# Estimates from a network trained on simulations for materials that may not exist (not calculations)

We ran ML-r2SCAN on Hf4NbC4N [Pnn2] and found that its resistivity ρ at 300 K is 24.8 μΩ-cm. When Bi$_3$Ag$_2$Ti$_{13}$Ba$_6$P [P4$_1$] is calculated with ML-r2SCAN, the resistivity ρ at 300 K is 163 μΩ-cm. When NiSr$_2$BaC$_2$ [P$\bar{3}$m1] is calculated with ML-r2SCAN, the resistivity ρ at 300 K is 27.2 μΩ-cm. When SrMnB4 [Cmm2] is calculated with ML-PBEsol, the resistivity ρ at 300 K is 65 μΩ-cm. We ran ML-PBEsol with spin–orbit coupling on In$_4$Sc$_3$Zr$_{21}$ [Fm$\bar{3}$m] and found that its resistivity ρ at 300 K is 149 μΩ-cm. We ran ML-r2SCAN on La$_5$GeSe$_2$S$_2$ [I4/m] and found that its resistivity ρ at 300 K is 28.9 μΩ-cm. We ran ML-r2SCAN on Mn$_4$SiC$_3$ [P6$_3$/mmc] and found that its resistivity ρ at 300 K is 60 μΩ-cm. We ran ML-r2SCAN on Au$_2$Ta [I4/mmm] and found that its resistivity ρ at 300 K is 14.2 μΩ-cm. We ran ML-r2SCAN on NbHf$_4$CN$_4$ [I4/mmm] and found that its resistivity ρ at 300 K is 23.3 μΩ-cm. When Ti3FeO [Cmcm] is calculated with ML-r2SCAN, the resistivity ρ at 300 K is 74 μΩ-cm. We ran ML-PBEsol on Y5Sc8Sb2P2Se10 [Cm] and found that its resistivity ρ at 300 K is 30.7 μΩ-cm. When ScY$_3$B$_8$C$_6$N$_2$ [Cm] is calculated with ML-r2SCAN, the resistivity ρ at 300 K is 19.7 μΩ-cm. When Au$_2$Ca$_3$As [P$\bar{3}$m1] is calculated with ML-r2SCAN, the resistivity ρ at 300 K is 50 μΩ-cm. We ran ML-PBEsol on Li7MnAg3Sn3 [P63/mmc] and found that its resistivity ρ at 300 K is 27.8 μΩ-cm. When Sr4Fe3Sn4Ge [P4/mmm] is calculated with ML-r2SCAN, the resistivity ρ at 300 K is 91 μΩ-cm. We ran ML-PBEsol on Ca$_6$Ge$_2$Si [Amm2] and found that its resistivity ρ at 300 K is 124 μΩ-cm. We ran ML-r2SCAN on Nb$_5$S$_4$ [I4/m] and found that its resistivity ρ at 300 K is 96 μΩ-cm. When Ni$_3$FeAlC [Fm$\bar{3}$m] is calculated with ML-PBEsol, the resistivity ρ at 300 K is 71 μΩ-cm. We ran ML-r2SCAN on Ba4Fe3Si4Ni [P1] and found that its resistivity ρ at 300 K is 137 μΩ-cm. When Ni$_3$Pt [Pm$\bar{3}$m] is calculated with ML-PBEsol, the resistivity ρ at 300 K is 3.55 μΩ-cm. When VNb$_{31}$Ge$_{15}$B [Cm] is calculated with ML-PBEsol, the resistivity ρ at 300 K is 64 μΩ-cm. When WC [R$\bar{3}$] is calculated with ML-PBEsol, the resistivity ρ at 300 K is 17.6 μΩ-cm. When BaSc [P63/mmc] is calculated with ML-r2SCAN, the resistivity ρ at 300 K is 116 μΩ-cm. We ran ML-r2SCAN on CaNb3 [Immm] and found that its resistivity ρ at 300 K is 49 μΩ-cm. When Tb3Fe7Cu4Ge5 [Immm] is calculated with ML-r2SCAN, the resistivity ρ at 300 K is 75 μΩ-cm. When In$_2$Bi$_2$Te$_5$ [P$\bar{3}$m1] is calculated with ML-r2SCAN, the resistivity ρ at 300 K is 125 μΩ-cm. We ran ML-PBEsol on Pd$_3$Co [Pm$\bar{3}$m] and found that its resistivity ρ at 300 K is 5.2 μΩ-cm. When AlRhLu [P$\bar{6}$2m] is calculated with ML-PBEsol with spin–orbit coupling, the resistivity ρ at 300 K is 50 μΩ-cm. We ran ML-PBEsol with spin–orbit coupling on GaMnMg [P4$_2$/mcm] and found that its resistivity ρ at 300 K is 44.3 μΩ-cm. We ran ML-r2SCAN on Al$_7$Zn$_3$ [C2/m] and found that its resistivity ρ at 300 K is 4.11 μΩ-cm. We ran ML-r2SCAN on NiZnSi [P6$_3$/mmc] and found that its resistivity ρ at 300 K is 13.3 μΩ-cm. When Cu$_4$NdSr [C2/m] is calculated with ML-r2SCAN, the resistivity ρ at 300 K is 25.2 μΩ-cm.